These calculated values have been blurred a little, so none is exact.

Note on Sb in place of P at the interface of In0.5Al0.5P on In0.5Ga0.5P(001) (1.55×10¹⁴ per cm²): energy change on moving the impurity from the interior of In₀.₅Ga₀.₅P to the interior of In₀.₅Al₀.₅P with approximate HSE06 is about 0.07 eV.
If you need the site energy inside Si₀.₅Ge₀.₅ with respect to that inside Si for Pb in place of Ge or Si at the interface of Si0.5Ge0.5 on Si(001) (1.69×10¹⁴ per cm²) (remark: the alloy is an ordered stand-in), approximate r²SCAN gives about 0.0 eV.
In the case of nitrogen occupying Ge or Si lattice sites at the interface of Si₀.₇₅Ge₀.₂₅ on (110)-oriented silicon (impurity sheet density 1.19×10¹⁴ cm⁻²) (remark: another sort of site lies lower; the alloy is an ordered stand-in), the site energy inside Si₀.₇₅Ge₀.₂₅ with respect to that inside Si from approximate r²SCAN is -0.27 eV.
If approximate HSE06 is used for Sc in place of Al or Ga at the interface of AlN on GaN(0001) (2.85×10¹⁴ per cm²), the resulting energy change on moving the impurity from the interior of GaN to the interior of AlN is about -0.1 eV.
In approximate HSE06, the site energy inside GaAs with respect to that inside Ge associated with the O interstitial at the interface between GaAs and the Ge(110) substrate (impurity sheet density 1.46×10¹⁴ cm⁻²) is 0.51 eV.
With exchange and correlation described by approximate r²SCAN, the site energy inside Si₀.₅Ge₀.₅ with respect to that inside Si for the Cl interstitial at the interface between Si₀.₅Ge₀.₅ and the Si(111) substrate (impurity sheet density 1.95×10¹⁴ cm⁻²) (remark: the alloy is an ordered stand-in) is about -0.14 eV.
Approximate r²SCAN E(impurity in Ge) − E(impurity in Si) for Te incorporated on Ge or Si sites at the boundary between the Ge layer and the underlying Si(001) (impurity sheet density 1.69×10¹⁴ cm⁻²): 0.05 eV.
The energy change on moving the impurity from the interior of GaAs to the interior of In₀.₂₅Ga₀.₇₅As obtained with approximate HSE06 for the Be-on-Ga or Be-on-In substitutional defect at the interface of In₀.₂₅Ga₀.₇₅As on (001) GaAs (impurity sheet density 1.56×10¹⁴ cm⁻²) is about -0.2 eV.
If you need the energy change on moving the impurity from the interior of GaN to the interior of In₀.₂₅Ga₀.₇₅N for the Sc-on-Ga or Sc-on-In substitutional defect at the interface of In₀.₂₅Ga₀.₇₅N on (0001) GaN (impurity sheet density 2.85×10¹⁴ cm⁻²) (remark: a nearly equal site gives another shift), approximate r²SCAN gives about -0.1 eV.
